Estimates for ideal, clean interfaces

At the estimated r2SCAN+rVV10 level, AgLaOS(001) on top of LaYO3(100) shows an interfacial work of separation of 1.01 J m-2.
At the estimated r2SCAN+rVV10 level, HgPo(100) on top of BaPd(010) shows an interfacial work of separation of 1.98 J m-2.
According to estimated r2SCAN+rVV10, Nb(110) on top of TiIr3(100) has an interfacial work of separation of 6.38 J m-2.
At the estimated r2SCAN+rVV10 level, SrZnO2(001) on top of Ba5Ta4O15(0001) shows an interfacial work of separation of 0.72 J m-2.
At the estimated r2SCAN+rVV10 level, ThP(100) on top of Mo(110) shows an interfacial work of separation of 2.92 J m-2.
According to estimated r2SCAN+rVV10, GeSe(100) on top of MgWO4(010) has an interfacial work of separation of 0.32 J m-2.
According to estimated r2SCAN+rVV10, ZnAs(010) on top of trigonal SiO2(10-10) has an interfacial work of separation of 1.65 J m-2.
At the estimated r2SCAN+rVV10 level, P6/mmm ZrB2(10-11) on P42/mnm TiO2(101) (remark: this method failed a lab check: work of separation) shows an interfacial work of separation of 2.35 J m-2.
According to estimated r2SCAN+rVV10, the Mg(0001)–LiGaO2(100) (β-NaFeO2 structure) interface (remark: this method failed a lab check: a work of adhesion's change between two substrates) has an interfacial work of separation of 1.59 J m-2.
According to estimated r2SCAN+rVV10, tetragonal BaTiO3(210) on top of Ge(110) has an interfacial work of separation of 0.92 J m-2.
According to estimated r2SCAN+rVV10, ScB12(100) on top of Rh(100) has an interfacial work of separation of 5.31 J m-2.
According to estimated r2SCAN+rVV10, TaAs(103) on top of CuInSe2(101) (remark: this method failed a lab check: work of separation) has an interfacial work of separation of 0.88 J m-2.
According to estimated r2SCAN+rVV10, V2C(111) on top of InNbO4(11-1) (remark: this method failed a lab check: work of separation) has an interfacial work of separation of 2.9 J m-2.
At the estimated r2SCAN+rVV10 level, HfGe2(010) on top of Bi2Ir2O7(100) shows an interfacial work of separation of 2.98 J m-2.
At the estimated r2SCAN+rVV10 level, AlSb(110) on top of CuAlS2(110) shows an interfacial work of separation of 0.59 J m-2.
According to estimated r2SCAN+rVV10, Zr5Ge3(10-10) on top of ZrGeTe4(010) (remark: this method failed a lab check: work of separation) has an interfacial work of separation of 1.76 J m-2.
At the estimated r2SCAN+rVV10 level, Fm-3m Tl2PtCl6(110) on Pnma La2TiO5(100) shows an interfacial work of separation of 0.55 J m-2.
At the estimated r2SCAN+rVV10 level, CoSn(0001) on top of Cu3Al(100) shows an interfacial work of separation of 3.77 J m-2.
At the estimated r2SCAN+rVV10 level, Immm V3B4(001) on Fm-3m HoTe(100) shows an interfacial work of separation of 2.44 J m-2.
At the estimated r2SCAN+rVV10 level, CoSi(100) on top of Ta2B(211) shows an interfacial work of separation of 4.5 J m-2.
At the estimated r2SCAN+rVV10 level, I4/mcm W5Si3(101) on Pm-3m TiIr3(111) shows an interfacial work of separation of 5.16 J m-2.
At the estimated r2SCAN+rVV10 level, FeCo(110) on top of ZrIr3(111) shows an interfacial work of separation of 4.52 J m-2.
At the estimated r2SCAN+rVV10 level, Si(111) on top of LiZnN(110) shows an interfacial work of separation of 2.23 J m-2.
At the estimated r2SCAN+rVV10 level, Pnma HfSi(001) on Fm-3m DyH2(110) shows an interfacial work of separation of 1.77 J m-2.